Machine-learning estimates, not calculations

## 4H SiC(0001)B on I4/mmm Sr2ZnN2(110)
ML-r2SCAN+rVV10 results
interface separation energy: 1.87 J/m²

## P63/mmc Tc(10-11) on P21/c MoO2(010)
ML-r2SCAN+rVV10 results
interface separation energy: 3.17 J/m²

## P6/mmm MgB2(10-11) on R-3m KNdTe2(0001)
ML-r2SCAN+rVV10 results
remark: this method failed a lab check: work of separation
interface separation energy: 0.34 J/m²

## Fm-3m Au(100) on F-43m SiC(100)
ML-r2SCAN+rVV10 results
remark: this method failed a lab check: work of separation
interface separation energy: 3.5 J/m²

## Pm-3m FeCo(110) on I4/mmm TiGa3(001)
ML-r2SCAN+rVV10 results
interface separation energy: 4.13 J/m²

## Pm-3m AuZn(110) on Fm-3m SrSe(100)
ML-r2SCAN+rVV10 results
remark: this method failed a lab check: work of separation
interface separation energy: 0.8 J/m²

## I4/mmm NbPd3(112) on C2/c Ta2O5(100)
ML-r2SCAN+rVV10 results
remark: this method failed a lab check: work of separation
interface separation energy: 1.9 J/m²

## hexagonal Sm(0001) on top of hexagonal AlN(10-10)
ML-r2SCAN+rVV10 results
remark: this method failed a lab check: work of separation
interface separation energy: 2.4 J/m²

## fcc Co(100) on top of cubic SrF2(111)
ML-r2SCAN+rVV10 results
remark: this method failed a lab check: work of separation
interface separation energy: 0.39 J/m²

## α-Al(110) on top of tetragonal BaTiO3(100)
ML-r2SCAN+rVV10 results
remark: this method failed a lab check: work of separation
interface separation energy: 1.47 J/m²

## P63/mmc AgCoO2(10-10) on P42/ncm AuBr(001)
ML-r2SCAN+rVV10 results
interface separation energy: 0.29 J/m²

## hexagonal Zr(0001) on top of cubic Laves phase HfMo2(100)
ML-r2SCAN+rVV10 results
interface separation energy: 4.36 J/m²

## hcp Er(0001) on top of orthorhombic BaCeO3(001)
ML-r2SCAN+rVV10 results
remark: this method failed a lab check: work of separation
interface separation energy: 2.8 J/m²

## tetragonal ZrH2(101) on top of C40 NbGe2(10-10)
ML-r2SCAN+rVV10 results
interface separation energy: 2.26 J/m²

## Cr(110)/RhSi(110)
ML-r2SCAN+rVV10 results
remark: this method has passed no lab check, and failed one on pairs that react
work of interfacial separation per unit area: 3.67 J/m²

## fcc Rh(110) on top of monoclinic PbTi3O7(001)
ML-r2SCAN+rVV10 results
remark: this method failed a lab check: work of separation
interface separation energy: 1.69 J/m²

## cubic Mo3Ge(111) on top of tetragonal FePt(101)
ML-r2SCAN+rVV10 results
interface separation energy: 3.73 J/m²

## Pnma PtGe(101) on Fm-3m SrF2(111)
ML-r2SCAN+rVV10 results
remark: this method failed a lab check: work of separation
interface separation energy: 0.42 J/m²

## I41md NbAs(001) on Fm-3m CaF2(111)
ML-r2SCAN+rVV10 results
remark: this method failed a lab check: work of separation
interface separation energy: 1.06 J/m²

## hcp Os(10-11) on top of fcc Pd(100)
ML-r2SCAN+rVV10 results
interface separation energy: 5.07 J/m²

## cubic NiAl(110) on top of hexagonal Cd(10-10)
ML-r2SCAN+rVV10 results
interface separation energy: 1.73 J/m²

## Ca(111) on Al-ended Ti2AlN(0001) (211 MAX structure)
ML-r2SCAN+rVV10 results
remark: this method has passed no lab check, and failed one on pairs that react
work of interfacial separation per unit area: 1.73 J/m²

## hexagonal Pd2Si(10-10) on top of rhombohedral NaScO2(0001)
ML-r2SCAN+rVV10 results
remark: this method failed a lab check: work of separation
interface separation energy: 0.76 J/m²

## tetragonal Ba2HfS4(110) on top of tetragonal Sr4P2O(110)
ML-r2SCAN+rVV10 results
interface separation energy: 0.9 J/m²

## marcasite-type CuSe2(001) on top of cubic ZrN(100)
ML-r2SCAN+rVV10 results
interface separation energy: 1.98 J/m²

## hexagonal Ru2B3(10-10) on top of tetragonal Sn(100)
ML-r2SCAN+rVV10 results
interface separation energy: 2.16 J/m²

## hexagonal ZrB2(0001) on top of hexagonal YCu5(0001)
ML-r2SCAN+rVV10 results
interface separation energy: 4.35 J/m²

## cubic GaP(111)A on top of rhombohedral Bi2Te2S(0001)
ML-r2SCAN+rVV10 results
interface separation energy: 0.33 J/m²

## hexagonal TiSe(10-10) on top of tetragonal AgInSe2(101)
ML-r2SCAN+rVV10 results
remark: this method failed a lab check: work of separation
interface separation energy: 0.83 J/m²

## P-3m1 PtSe2(0001) on Fm-3m Ag(111)
ML-r2SCAN+rVV10 results
interface separation energy: 0.98 J/m²

## La(111)/NbN(110)
ML-r2SCAN+rVV10 results
remark: this method has passed no lab check, and failed one on pairs that react
work of interfacial separation per unit area: 3.31 J/m²

## tetragonal BaHI(001) on top of orthorhombic SrH2(011)
ML-r2SCAN+rVV10 results
interface separation energy: 0.21 J/m²